Estimates for ideal, clean interfaces

compound & functional & remark & result \\
\hline
La(111)/BaO-terminated BaZrO3(001) & ML-estimated r²SCAN+rVV10 & this method failed a lab check: a work of adhesion's change between two substrates & work of interfacial separation per unit area 1.09 J/m^2 \\
Nb3Pt(110)/Ta5Ge3(110) interface & ML-estimated r²SCAN+rVV10 & - & interface separation energy 5.07 J/m^2 \\
Pnnm CuSe2(101) on P63/mmc BaAgP(10-10) & ML-estimated r²SCAN+rVV10 & this method failed a lab check: work of separation & interface separation energy 0.93 J/m^2 \\
YNi2(100)/Ta2Si(101) interface & ML-estimated r²SCAN+rVV10 & - & interface separation energy 3.85 J/m^2 \\
Ag(001)/LaScO3(100) & ML-estimated r²SCAN+rVV10 & this method failed a lab check: a work of adhesion's change between two substrates & work of interfacial separation per unit area 0.93 J/m^2 \\
CaAg(010)/CoPt(101) interface & ML-estimated r²SCAN+rVV10 & - & interface separation energy 2.67 J/m^2 \\
Sr(111)/SrMoO4(112) & ML-estimated r²SCAN+rVV10 & this method failed a lab check: a work of adhesion's change between two substrates & work of interfacial separation per unit area 0.91 J/m^2 \\
P42/mnm GeO2(100) on Pbcn CaB2O4(001) & ML-estimated r²SCAN+rVV10 & - & interface separation energy 0.69 J/m^2 \\